Estimates from a network trained on simulations for known or invented materials (not calculations)

Task: estimate the ML-DFT-r2SCAN result for CsKLi6Te4 [No. 12].
Answer: electron band mass 0.5 m_0

Q: What does ML-r²SCAN+U give for Ca2Co2CO3F8 [No. 5]?
A: The electron band mass is 31 m_0.

Task: estimate the ML-r²SCAN+rVV10 result for Ge4H12Li3N20 [P-1].
Answer: electron band mass 8 m_0

Q: What does ML-r²SCAN, without spin-orbit coupling, over all directions give for Sr4Cd28TeSe7O24 [No. 6]?
A: The electron band mass is 0.18 m_0.

Q: What does ML-r²SCAN+rVV10 give for C14H10FP3O [P-1]?
A: The electron band mass is 5 m_0.

Task: estimate the ML-r²SCAN+rVV10 result for RbMgWN3 [No. 6].
Answer: electron band mass 0.7 m_0

Q: What does ML-DFT-r2SCAN give for MgAl4Se7 [No. 31]?
A: The electron band mass is 0.4 m_0.

Q: What does ML-DFT-r2SCAN give for Ga5Al7O17 [Cm]?
A: The electron band mass is 1.3 m_0.

Task: estimate the ML-DFT-r2SCAN result for Na6PdCl8 [Fm-3m].
Answer: electron band mass 3 m_0

Task: estimate the ML-DFT-r2SCAN result for Ca8Si2B4H8O13 [No. 15].
Answer: electron band mass 1.9 m_0

Task: estimate the ML-r²SCAN+rVV10 result for Rb5TlS4 [No. 59].
Answer: electron band mass 0.4 m_0

Q: What does ML-DFT-r2SCAN give for Rb2AgCuF6 [No. 225]?
A: The electron band mass is 1.3 m_0.

Task: estimate the ML-DFT-r2SCAN result for Ca2O(SO4) [No. 12].
Answer: electron band mass 0.7 m_0

Task: estimate the ML-DFT-r2SCAN result for Sr2SnO4 [P42/ncm].
Answer: electron band mass 0.4 m_0

Task: estimate the ML-DFT-r2SCAN result for Li2Mg(SO4)2 [No. 14].
Answer: electron band mass 0.6 m_0

Q: What does ML-DFT-r2SCAN give for AgPdZr2F11 [C2/m]?
A: The electron band mass is 23 m_0.

Task: estimate the ML-DFT-r2SCAN result for Ca10In2Fe2Se15 [P-1].
Answer: electron band mass 5 m_0

Task: estimate the ML-DFT-r2SCAN result for Ba2BiPdO6 [No. 12].
Answer: electron band mass 4 m_0

Q: What does ML-DFT-r2SCAN give for C7H9CoNO7 [No. 15]?
A: The electron band mass is 7 m_0.

Task: estimate the ML-r²SCAN+rVV10 result for C12H8ClF3N2O3 [No. 2].
Answer: electron band mass 8 m_0

Task: estimate the ML-r²SCAN+rVV10 result for NiN2H4Te [No. 4].
Answer: electron band mass 1.5 m_0

Q: What does ML-r²SCAN+rVV10 give for C14H12ClIN2O4 [No. 2]?
A: The electron band mass is 8 m_0.

Task: estimate the ML-DFT-r2SCAN result for cesium dihydrogen phosphite (CsH2PO3) [No. 14].
Answer: electron band mass 3 m_0

Task: estimate the ML-r²SCAN+U result for Sr2Zr3Ga6Mo4O25 [No. 14].
Answer: electron band mass 7 m_0